Surrogate-model predictions

{"formula": "Tl(0001) on LaOBr(001) (matlockite structure)", "xc": "surrogate r²SCAN+rVV10", "remark": "this method failed a lab check: a work of adhesion's change between two substrates", "work of separation [J/m²]": 0.33}
{"formula": "P-3m1 Ta2C(0001) on I4/mmm Rb2HgO2(101)", "xc": "surrogate r²SCAN+rVV10", "remark": "this method failed a lab check: work of separation", "work of separation [J/m²]": 0.31}